formula & symmetry & system & functional & remark & result \\
\hline
Na$_2$AuSb & No. 63 & Nd on the Au site & ML-r2SCAN+rVV10 with HSE06 band edges & further charges may be stable; 4f levels left out & transition level ε(+1/0) measured from the VBM 0.5 eV \\
Hg3BeSe4 & P-1 & - & ML-r2SCAN, quasi-harmonic to first order & - & average linear CTE at room temperature (r2SCAN) 9 ×10⁻⁶ K⁻¹ \\
Cs4Ca3AgF11 & Pmn21 & - & ML-r²SCAN & - & effective mass of electrons 0.6 m₀ \\
Pb2GaSbSe5 & Pnma & V on Ga's site & ML-HSE06 & further charges may be stable & transition level ε(+1/0) measured from the VBM 0.3 eV \\
Ba2Ti6O13 & No. 12 & neutral O vacancy defect (v_O), O-rich conditions & ML-r²SCAN & - & E_form 5.8 eV \\
fcc Au & - & B as a dilute alloying solute & ML-r²SCAN & - & impurity solution energy relative to its pure element 1.9 eV \\
Sc3SnTe2 & Immm & (010) surface & ML-r2SCAN+rVV10 & - & work function Φ 3.6 eV \\
Cs4Ga6Sb11 & No. 146 & - & ML-r²SCAN & - & Tr(κ_L)/3 of the isotopically pure material at room temperature (BTE, r2SCAN functional) 0.5 W/mK \\
Ir(111) on Mo2C(110) (ζ-Fe2N structure) & - & - & ML-r2SCAN+rVV10 & this method failed a lab check & reversible work per unit area to separate the interface into two free surfaces 4.7 J/m^2 \\
Rb2WO2F4 & P21 & - & ML-r2SCAN+rVV10 & - & effective mass of electrons 14 m₀ \\
CsTaMoO6 & No. 143 & - & ML-r²SCAN & - & estimated band-gap energy 3.6 eV \\
TaIr7Ru7Pt & Cmmm & (001) surface & ML-r²SCAN & - & surface energy γ 2.7 J/m^2 \\
GdInOS2 & P4/nmm & - & ML-r²SCAN & - & estimated band-gap energy 1.4 eV \\
tetragonal Si3Ge(112) [diamond structure (110)] covered by tetragonal MgAs4(100) & - & - & ML-r2SCAN+rVV10 & this method failed a lab check & work per unit area to separate the interface into two free surfaces 1.1 J/m^2 \\
junction between AlGaAs (Al fraction 0.6875) and Ge (substrate: ZnSe0.9375Te0.0625(110)) & - & - & ML-HSE06 + SOC & this method failed a lab check & valence band step from Ge to Al0.6875Ga0.3125As -1.1 eV \\
Be2C & No. 225 & Be-site Li (Li_Be) & ML-HSE06 & further charges may be stable & transition level ε(0/-1) measured from the VBM 0.0 eV \\
Hf2Hg (101) surface & No. 139 & - & ML-r²SCAN & - & work function Φ 3.8 eV \\
AgGa4Hf & C2/m & - & ML-r²SCAN & - & modulus of elasticity in shear 40 GPa \\
IrSbP & P21/c & S on P's site, in the growth that favours it most & ML-r2SCAN with HSE06 band edges & further charges may be stable & defect formation energy at mid-gap 0.7 eV \\
Zn2ZrO4 & No. 14 & - & ML-HSE06 & - & modulus of elasticity in shear 56 GPa \\
amorphous Ge29As24Se47 & - & - & ML-r2SCAN with HSE06's shift & a learned potential made the glass; this method failed a lab check & estimated Tauc gap 1.2 eV \\
ZnFeOSe & No. 129 & - & ML-r²SCAN & - & bulk modulus K 84 GPa \\
CaY2HfTe6 & No. 162 & - & ML-HSE06 & - & estimated band-gap energy 1.3 eV \\
Sr3GaN3 (100) surface & No. 64 & - & ML-r2SCAN+rVV10 & - & VBM depth below vacuum 2.3 eV \\
Pt3Bi on amorphous ZrO2 & - & - & ML-r²SCAN & a learned potential made the glass; this method failed a lab check & gate electrode EWF 4.6 eV \\
ZrS2 & No. 166 & Zr-site Nb (Nb_Zr) & ML-HSE06 & further charges may be stable & transition level ε(+1/0) measured from the VBM 1.0 eV \\
Pd(100)/single-layer GaTe junction & - & - & ML-r2SCAN+rVV10 with HSE06 band edges & this method failed a lab check & n-type Schottky barrier 1.0 eV \\
WMo in contact with a-ZrO2 & - & - & ML-r²SCAN & a learned potential made the glass; this method failed a lab check & gate electrode EWF 4.0 eV \\
I41/amd SrCu2O2(100) on I4/mmm Ba2ZnN2(101) & - & - & ML-r2SCAN+rVV10 & this method failed a lab check & work per unit area to separate the interface into two free surfaces 1.5 J/m^2 \\
Sr3(BO3)P & No. 194 & P-site Ge (Ge_P) & ML-r2SCAN with HSE06 band edges & further charges may be stable & transition level ε(0/-1) measured from the VBM 1.5 eV \\
amorphous Si0.71B0.18P0.11Ox & - & - & ML-r2SCAN+rVV10 & a learned potential made the glass & Young's modulus (Y) 54 GPa \\
Zr2Si3 (100) surface & No. 51 & - & ML-r²SCAN & - & work function Φ 4.1 eV \\